Estimates for ideal, clean interfaces

## cubic HfRu (110)/cubic rhodium (111) interface
ML-estimated r2SCAN+rVV10 results
work of separation: 5.1 J/m2

## cubic YbPd (111)/hexagonal hafnium (10$\bar{1}$0) interface
ML-estimated r2SCAN+rVV10 results
work of separation: 3.32 J/m2

## orthorhombic Sr$_{2}$PdO$_{3}$ (001)/rhombohedral NaHoS$_{2}$ (0001) interface
ML-estimated r2SCAN+rVV10 results
work of separation: 0.81 J/m2

## P63/mmc AgAlO2(10-10) on P-3m1 SnS2(0001)
ML-estimated r2SCAN+rVV10 results
work of separation: 0.32 J/m2

## cubic iridium (111)/tetragonal Mo$_{3}$B$_{2}$ (110) interface
ML-estimated r2SCAN+rVV10 results
work of separation: 5.87 J/m2

## rhombohedral Sb$_{2}$Te$_{2}$Se (0001)/cubic cesium hexachloroplatinate (111) interface
ML-estimated r2SCAN+rVV10 results
work of separation: 0.24 J/m2

## hexagonal titanium diboride (0001)/cubic TiIr$_{3}$ (110) interface
ML-estimated r2SCAN+rVV10 results
work of separation: 6.59 J/m2

## monoclinic Nb$_{6}$C$_{5}$ (11$\bar{1}$)/hexagonal AuSn (10$\bar{1}$0) interface
ML-estimated r2SCAN+rVV10 results
work of separation: 2.44 J/m2

## cubic iridium (110)/cubic yttrium phosphide (100) interface
ML-estimated r2SCAN+rVV10 results
work of separation: 3.78 J/m2

## orthorhombic hafnium digermanide (010)/orthorhombic ditungsten carbide (010) interface
ML-estimated r2SCAN+rVV10 results
work of separation: 3.84 J/m2

## cubic actinium (111)/trigonal Li$_{2}$CeN$_{2}$ (0001) interface
ML-estimated r2SCAN+rVV10 results
remark: this method failed a lab check: work of separation
work of separation: 0.47 J/m2

## interface between iron (110) and TiAl-terminated antiperovskite-structured Ti$_{3}$AlN (111)
ML-estimated r2SCAN+rVV10 results
remark: this method has passed no lab check, and failed one on pairs that react
work of separation: 4.79 J/m2

## cubic zirconium oxysulfide (110)/rhombohedral barium orthovanadate (01$\bar{1}$2) interface
ML-estimated r2SCAN+rVV10 results
work of separation: 1.3 J/m2

## tetragonal tungsten monoboride (001)/cubic calcium sulfide (100) interface
ML-estimated r2SCAN+rVV10 results
remark: this method failed a lab check: work of separation
work of separation: 0.69 J/m2

## hexagonal lutetium (0001)/orthorhombic Nb$_{3}$B$_{4}$ (001) interface
ML-estimated r2SCAN+rVV10 results
work of separation: 4.06 J/m2

## hexagonal Hf$_{5}$Si$_{3}$ (0001)/orthorhombic hafnium monosilicide (001) interface
ML-estimated r2SCAN+rVV10 results
work of separation: 3.68 J/m2

## cubic bismuth ruthenate (100)/cubic lead (110) interface
ML-estimated r2SCAN+rVV10 results
work of separation: 1.31 J/m2

## interface between strontium (111) and Sn-terminated 211 MAX-structured titanium tin carbide (0001)
ML-estimated r2SCAN+rVV10 results
remark: this method has passed no lab check, and failed one on pairs that react
work of separation: 1.96 J/m2

## hexagonal indium nitride (10$\bar{1}$0)/tetragonal AlInAs$_{2}$ (001) [zincblende (100)] interface
ML-estimated r2SCAN+rVV10 results
work of separation: 1.44 J/m2

## cubic iron (110)/cubic NdPt$_{2}$ (110) interface
ML-estimated r2SCAN+rVV10 results
work of separation: 3.33 J/m2

## cubic tantalum (110)/orthorhombic scandium aluminate (100) interface
ML-estimated r2SCAN+rVV10 results
remark: this method failed a lab check: work of separation
work of separation: 2.22 J/m2

## cubic protactinium nitride (111)/cubic lithium chloride (100) interface
ML-estimated r2SCAN+rVV10 results
remark: this method failed a lab check: work of separation
work of separation: 0.52 J/m2

## orthorhombic Cu$_{2}$SnTe$_{3}$ (010)/tetragonal lutetium phosphate (100) interface
ML-estimated r2SCAN+rVV10 results
remark: this method failed a lab check: work of separation
work of separation: 0.46 J/m2

## tetragonal Zr$_{3}$Si (100)/cubic NdCd (100) interface
ML-estimated r2SCAN+rVV10 results
work of separation: 2.84 J/m2